{"formula": "Mo₅CdGa", "sg": "No. 123", "xc": "ML-r2SCAN meta-GGA", "bulk modulus [GPa]": 187}
{"formula": "La₄Au₂N", "sg": "No. 64", "xc": "ML-r2SCAN meta-GGA", "plasma frequency [eV]": 2.30}
{"formula": "Ag(111) on MgTiO3(0001) (ilmenite structure)", "xc": "ML-r²SCAN+rVV10", "remark": "this method failed a lab check", "work of separation [J/m²]": 0.73}
{"formula": "SrSnS₃", "sg": "No. 62", "case": "La(Sr), in the growth that favours it most", "xc": "ML-r²SCAN with HSE06 band edges", "remark": "further charges may be stable", "formation energy with Fermi level in mid gap [eV]": -0.44}
{"formula": "amorphous S₄₇Se₅₃", "xc": "ML-r²SCAN+rVV10", "remark": "a learned potential made the glass", "formation energy [eV/atom]": 0.11}
{"formula": "AgSb4Te7", "sg": "P-3m1", "case": "(01-13) surface", "xc": "ML-r²SCAN+rVV10", "work function [eV]": 4.71}
{"formula": "Sr₆ZnGa₂", "sg": "No. 136", "xc": "ML-r2SCAN meta-GGA", "estimated band gap [eV]": 0.00}
{"formula": "AgNbO₃–SrTiₓGe₁₋ₓO₃ (x = 0.75) heterointerface, (001) orientation, at the in-plane lattice constant of Ba₀.₅Pb₀.₅Sn₀.₅Ti₀.₅O₃", "xc": "an ML model of a dielectric-dependent hybrid + SOC", "remark": "this method failed a lab check", "electron barrier from the first layer into the second [eV]": 0.68}
{"formula": "HoAG (Ho₃Al₅O₁₂)", "xc": "ML-r2SCAN meta-GGA", "static dielectric constant": 11.1}
{"formula": "amorphous 39.8La₂O₃–43.8SiO₂–16.4Y₂O₃ (mol%)", "xc": "ML-HSE06 hybrid DFT", "remark": "a learned potential made the glass", "estimated gap with tail states [eV]": 5.35}
{"formula": "amorphous Y₀.₃₆Al₀.₃₃Si₀.₃₁O₁.₃₀₉N₀.₂₃₁", "xc": "ML-r2SCAN meta-GGA", "remark": "a learned potential made the glass", "formation energy [eV/atom]": -3.01}
{"formula": "Ta₄₉Si₁₅", "sg": "No. 1", "xc": "ML-r2SCAN meta-GGA", "resistivity at 300 K [μΩ cm]": 177}
{"formula": "amorphous 43.8Y₂O₃–43.8ZrO₂–12.5Al₂O₃ (mol%)", "xc": "ML-r²SCAN+rVV10", "remark": "a learned potential made the glass", "formation energy [eV/atom]": -3.71}
{"formula": "Si–amorphous P₀.₇Sc₀.₃O₂.₂ interface", "xc": "ML-r²SCAN with hybrid band edges", "remark": "a learned potential made the glass; this method failed a lab check", "electron barrier [eV]": 3.33}
{"formula": "amorphous Bi81Y19 oxide", "xc": "ML-r²SCAN+rVV10", "remark": "a learned potential made the glass", "Young's modulus [GPa]": 46.1}
{"formula": "CaMnO₃(010)/MgNb₂O₆(110)", "xc": "ML-r²SCAN+rVV10 with HSE06 band edges", "valence offset (film less substrate) [eV]": 0.57}